Task: estimate the ML-DFT-r2SCAN result for amorphous Al54Sc24Si22 oxide (remark: a learned potential made the glass).
Answer: estimated electronic band gap taking tail states into account 4.27 eV

Q: What does ML-DFT-r2SCAN give for a crystalline ZnIr/ZrO2 stack (remark: a learned potential made the glass)?
A: The work of adhesion W_ad for rigid separation is 1.53 J/m².

Q: What does ML-DFT-HSE06 give for Al_Ti in strontium titanium oxide (Sr2Ti3O8) [C2/m, monoclinic] (remark: further charges may be stable)?
A: The (0/-) acceptor level above the valence band is 0.97 eV.

Task: estimate the ML-r²SCAN with hybrid band edges result for amorphous HfO2 on InSb (remark: a learned potential made the glass; this method failed a lab check).
Answer: conduction-edge offset (insulator relative to the semiconductor) 3.24 eV

Q: What does ML-DFT-r2SCAN give for the (010) facet of As2Mo3O14 [Pmn21, orthorhombic]?
A: The VBM depth below vacuum is 8.76 eV.

Q: What does ML-DFT-r2SCAN give for neutral v_F in NbVO4F2 [P21/c, monoclinic] (F-rich regime)?
A: The defect formation enthalpy ΔH_f is 3.78 eV.

Task: estimate the ML-DFT-r2SCAN result for a crystalline Mo3ZrN4/HfO2 stack (remark: a learned potential made the glass; this method failed a lab check).
Answer: effective work function of the metal on the dielectric 3.72 eV

Q: What does ML-DFT-r2SCAN give for amorphous Nb69Ba17Ta14 oxide (remark: a learned potential made the glass)?
A: The static dielectric constant ε_0 is 20.6.

Q: What does ML-DFT-r2SCAN give for the (31-1) facet of ordered In1.5Ga0.5O3 [Cm, monoclinic]?
A: The surface energy per unit area is 1.05 J/m².

Task: estimate the ML-DFT-r2SCAN result for a-(SiO2)0.7(GeO2)0.16(MgO)0.14 (remark: a learned potential made the glass).
Answer: estimated electronic band gap taking tail states into account 4.19 eV

Q: What does ML-DFT-r2SCAN give for TiRu2P3 [P212121]?
A: The plasma frequency ω_p is 1.67 eV.

Task: estimate the ML-r²SCAN+rVV10 with HSE06 band edges result for Fm-3m InTe(110) on C2/m MgV2O6(10-1) (remark: this method failed a lab check).
Answer: n-type barrier height 0.52 eV

Q: What does ML-HSE06+SOC give for the Si0.1875Ge0.75Sn0.0625/Si heterojunction, coherently strained to (110)-oriented Si (remark: this method failed a lab check)?
A: The VBO (first layer − the second layer) is 1.02 eV.

Task: estimate the ML-r²SCAN+rVV10 result for the (10-12) surface of Ba3Ca2Sb3 [P63/mcm].
Answer: surface energy per unit area 0.61 J/m²

Q: What does ML-DFT-r2SCAN give for the (11-22) facet of yttrium chromium germanide (YCrGe6) [P-6m2, hexagonal]?
A: The surface energy per unit area is 0.78 J/m².

Task: estimate the ML-r²SCAN+rVV10 with HSE06 band edges result for monolayer MoSSe (Se side down) on Ni(100) (remark: this method failed a lab check).
Answer: n-type barrier height 0.94 eV

Q: What does ML-r²SCAN+U give for cerium copper fluoride (CeCuF6) [Fm-3m, cubic]?
A: The m_h is 1.90 mₑ.

Q: What does ML-DFT-r2SCAN give for a SrVO3/AlGaN2(0001) Schottky contact?
A: The interfacial energy γ is -0.70 J/m².

Q: What does ML-DFT-HSE06 give for Cd_i in cadmium metaarsenate (CdAs2O6) [C2/m, monoclinic] (remark: further charges may be stable)?
A: The (+/0) donor level above the valence band is 3.80 eV.

Q: What does ML-DFT-r2SCAN give for the (102) facet of ordered SrCu2Sn0.5Ge1.5 [P-4m2, tetragonal]?
A: The surface energy per unit area is 0.88 J/m².

Task: estimate the ML-DFT-r2SCAN result for scandium beryllium tin fluoride (ScBeSnF8) [P3m1, trigonal].
Answer: estimated band gap 3.20 eV

Task: estimate the ML model of a dielectric-dependent hybrid+SOC result for YInO3/NaSbO3 on SrTiO3(001) (remark: this method failed a lab check).
Answer: CBO (second layer − the first layer) -2.62 eV

Q: What does ML-r²SCAN+rVV10 with HSE06 band edges give for Ag vacancy in Ag2CdGeTe2S2 [C2] (remark: further charges may be stable)?
A: The (+/0) donor level above the valence band is 0.01 eV.

Q: What does ML-DFT-r2SCAN give for a VN/HfSiO4 stack (remark: a learned potential made the glass; this method failed a lab check)?
A: The effective work function of the metal on the dielectric is 4.23 eV.